Calculated results with some random noise added

Task: estimate the approximate HSE06 result for a Zr_Hf substitution next to a Hf vacancy in HfO2 (Pca21) (remark: Zr_Hf–v_Hf(0) has rearranged away from the named sites; the host may rearrange around Zr_Hf–v_Hf(0); the host may rearrange around Zr_Hf–v_Hf(-1); Zr_Hf–v_Hf can rearrange into a lower defect).
Answer: depth of the 0/-1 level below the CBM 4.69 eV

Task: estimate the approximate HSE06 result for a vacancy on the Hf site next to a H atom at an interstitial site in Hf0.5Zr0.5O2 in hafnia's polar orthorhombic form, with Hf and Zr in alternate (001) planes (remark: the host may rearrange around v_Hf–H_i(+1); the host may rearrange around v_Hf–H_i(0)).
Answer: depth of the +1/0 level below the CBM 3.55 eV

Task: estimate the approximate HSE06 result for Se on the Si sublattice and In occupying one Si site on neighbouring sites in silicon (remark: at or just beyond a band edge in HSE06).
Answer: energy of the 0/-1 transition below the conduction band bottom 0.17 eV

Task: estimate the approximate HSE06 result for Zn on the Cu sublattice with one Zn atom in place of a host Cu atom as its nearest neighbour in Cu2O (Pn-3m) (remark: the host may rearrange around Zn_Cu–Zn_Cu(-1)).
Answer: 0/-1 thermodynamic level below the CBM 0.26 eV

Q: What does approximate HSE06 give for Fe on Ga's site next to Ge on Ga's site in wurtzite GaN?
A: The distance of the +1/0 level below the conduction band is 1.91 eV.